Learned estimates of DFT results for known or invented materials (not first-principles results)

* HfLu gate electrode on a-Al2O3, interfacial oxygen 4.5 nm⁻²: ML-r2SCAN meta-GGA (remark: a learned potential made the glass; this method failed a lab check) effective gate work function φ_m,eff 3.3 eV
* Mg3TiO5 (C2/m): ML-HSE06 hybrid DFT optical permittivity ε_opt 3.5
* orthorhombic CaGe2S4 (No. 62), (100) facet, from the bulk band edges: ML-r2SCAN+rVV10 valence band maximum below the vacuum level 5.7 eV
* CuAu (R-3m), (0001) surface: ML-r2SCAN meta-GGA γ_surf 1.0 J/m^2
* monoclinic AcAg2O4 (No. 15): ML-r2SCAN meta-GGA effective mass (holes) 8 m_e
* tetragonal Ge2Ir2Th (No. 129), (102) facet: ML-r2SCAN meta-GGA γ_surf 1.6 J/m^2
* orthorhombic CrCu5Pd6 (No. 65): ML-r2SCAN meta-GGA predicted band gap 0.0 eV
* monoclinic Cu4KPS4 (No. 4), Vac(Cu) defect: ML-r2SCAN with HSE06 band edges (remark: further charges may be stable) (−/0) level relative to the valence band maximum 0.2 eV
* rhombohedral B3O6Y (No. 167): ML-r2SCAN+rVV10 ΔE_f -3.0 eV/atom
* P-1 In4Sn3O12(001) on Pnma TiB(001), fit 2: ML-r2SCAN+rVV10 (remark: this method failed a lab check) work of separation 4.2 J/m^2
* β-AlxIn1−xGaO3 (x = 0.75)/β-Al0.75In0.5Ga0.75O3 heterojunction on β-Al1.25Ga0.75O3(010): an ML model of a dielectric-dependent hybrid+SOC (remark: this method failed a lab check) conduction-band edge of the second layer above that of the first layer -0.6 eV
* triclinic BiCu2O12V2YZn (No. 2), (11-1) facet: ML-r2SCAN meta-GGA γ_surf 0.7 J/m^2
* amorphous Al–Ge–O (18.6 at.% Al, 17.9 at.% Ge and 63.6 at.% O): ML-r2SCAN with HSE06's shift (remark: a learned potential made the glass; this method failed a lab check) predicted Tauc-plot optical bandgap 4.5 eV
* triclinic Al4Ba3O9 (No. 2), Mg(Al) defect, in the growth that favours it most: ML-r2SCAN with HSE06 band edges (remark: further charges may be stable) energy of defect formation with the Fermi level at the gap centre 0.3 eV
* CuSe2(010) (Pnnm) on Ti3Ge(110) (I-4), fit 4: ML-r2SCAN+rVV10 (remark: this method failed a lab check) work of separation 3.5 J/m^2
* Cs2KAlSb2 (Ibam), (101) surface: ML-r2SCAN+rVV10 valence band maximum below the vacuum level 2.8 eV
* CoSn on amorphous HfO2 with 2 O/nm² between them: ML-r2SCAN meta-GGA (remark: a learned potential made the glass; this method failed a lab check) effective gate work function φ_m,eff 4.6 eV
* triclinic ClGaMoO4 (No. 2): ML-HSE06 hybrid DFT optical permittivity ε_opt 3.3
* InxAl1−xAs (x = 0.75)/MgSe1−xTex (x = 0.3125) heterojunction on GaSb(001): ML-HSE06+SOC (remark: this method failed a lab check) valence-band edge of the first layer above that of the second layer 1.1 eV
* ZrN(100) contact to monolayer PbI2: ML-r2SCAN+rVV10 unrelaxed separation energy per unit area 1.5 J/m^2
* HfRu gate electrode on a-Al2O3, interfacial oxygen 7 nm⁻²: ML-r2SCAN meta-GGA (remark: a learned potential made the glass; this method failed a lab check) effective gate work function φ_m,eff 4.3 eV
* BaMg3TiN4 (Cm), Mg on Ti's site, in the growth that favours it most: ML-r2SCAN with HSE06 band edges (remark: further charges may be stable) energy of defect formation with the Fermi level at the gap centre 1.0 eV
* P42/mnm Bi2MgO6(101) on P63/mmc MoSe2(0001): ML-r2SCAN+rVV10 with HSE06 band edges valence-band edge of the film above that of the substrate -1.3 eV
* crystalline Cr3Be gate electrode on a-ZrO2: ML-r2SCAN meta-GGA (remark: a learned potential made the glass) unrelaxed interfacial separation energy per unit area 3.4 J/m^2
* triclinic Bi2Hf3O15Zr3 (No. 2): ML-r2SCAN meta-GGA ΔE_f -3.2 eV/atom
* amorphous Sc–Ta–Ti–O–N (35.4 at.% Sc, 4.5 at.% Ta, 1.2 at.% Ti, 43 at.% O and 15.9 at.% N): an ML model of a learned potential mass density 4.5 g/cm³
* bilayer Ti2PtSe6: ML-r2SCAN+rVV10 (remark: this method failed a lab check) work of separation 0.33 J/m^2
* Ir(001)–orthorhombic perovskite-type SrSnO3(001) interface: ML-r2SCAN+rVV10 with HSE06 band edges n-type Schottky barrier 0.7 eV
* Pt(100) (Fm-3m) on Bi2O2Se(103) (I4/mmm), fit 2: ML-r2SCAN+rVV10 (remark: this method failed a lab check) work of separation 1.9 J/m^2
* amorphous Si–Mg–O–N (31.6 at.% Si, 6 at.% Mg, 48.7 at.% O and 13.7 at.% N): ML-r2SCAN meta-GGA (remark: a learned potential made the glass) formation energy -2.4 eV/atom
* tetragonal GaNO4 (No. 109): ML-r2SCAN meta-GGA effective mass (holes) 2.5 m_e
* Al3Si gate electrode on a-Al2O3: ML-r2SCAN meta-GGA (remark: a learned potential made the glass) unrelaxed interfacial separation energy per unit area 1.8 J/m^2